| crystal | symmetry | method | elastic modulus c66 [GPa] |
|---|---|---|---|
| CsGaSb2 | Cmme | ML-r2SCAN | 14.6 |
| Li3Sc(BO3)2 | P21/c | ML-r2SCAN | 58.0 |
| SrCu | P4/mmm | ML-r2SCAN | 15.8 |
| Ti3Ag2Ge3 | Pmmn | ML-r2SCAN | 66.6 |
| Y3S4 | C2/m | ML-r2SCAN+rVV10 | 40.0 |
| GdLa7O12 | I2_12_12_1 | ML-r2SCAN | 49.4 |
| Hf3Ta2In3RhS10 | P-1 | ML-r2SCAN | 28.1 |
| CuNiGeS4 | Imma | ML-r2SCAN | 28.8 |
| Sn(P2S6)2 | I41/a | ML-r2SCAN | 7.4 |
| Ca2Cu2O5 | Pna2_1 | ML-r2SCAN | 32.9 |
| TiTaRu | Cmcm | ML-r2SCAN | 97.7 |
| La2Ni4HgAs3 | P-4m2 | ML-r2SCAN | 36.2 |
| Yb3Cu6Ru5 | Immm | ML-r2SCAN | 61.3 |
| B2CoReO6 | P2_1/c | ML-r2SCAN+U | 96.1 |
| Ir3BiB2 | Pmma | ML-r2SCAN | 80.0 |
| Ta4NiSi | P4/mcc | ML-r2SCAN | 133.5 |
| As2O2F6 | P2_1/c | ML-r2SCAN+rVV10 | 12.0 |
| BaAgCrSe3 | P2_1/m | ML-r2SCAN | 32.1 |
| Ra3Co2F11 | P4_2/n | ML-r2SCAN+U | 24.1 |
| FeSn2BrF7 | P2_1/c | ML-r2SCAN | 14.9 |
| Sc2MnAlGa4 | Amm2 | ML-r2SCAN | 86.6 |
| La2Al6CdIr | Pnma | ML-r2SCAN | 57.3 |
| Y2Ni3IrCu4 | P-4m2 | ML-r2SCAN | 53.1 |
| LiClO4 | Pnma | ML-r2SCAN | 19.3 |